Properties predicted by machine learning for real and hypothetical materials (not first-principles results)

Q: What does ML-r²SCAN+D3 give for a-Ge22As32S46 (remark: a learned potential made the glass)?
A: The formation energy E_f is -0.1 eV per atom.